# ML estimates for possibly hypothetical materials

At the ML-r2SCAN on a learned potential's paths level, interstitial Se (Seᵢ) diffusion in hafnium manganese selenide Hf₉Mn₄Se (No. 44) (path: the easiest) shows a migration barrier of 1.72 eV.
According to ML-r2SCAN+rVV10, TlCuBi₂ intermetallic (No. 129) has a heat of formation of 0.09 eV atom⁻¹.
According to ML-r2SCAN+rVV10, amorphous Al-Hf-Ti-O (cation ratio Al:Hf:Ti = 41:37:22) (remark: a learned potential made the glass) has a formation energy E_f of -3.44 eV atom⁻¹.
At the ML-r2SCAN+rVV10 with HSE06 band edges level, I41/amd YVO4(110) on I41/amd YVO4(110), fit 2 shows an E_v(film) - E_v(substrate) of -0.04 eV.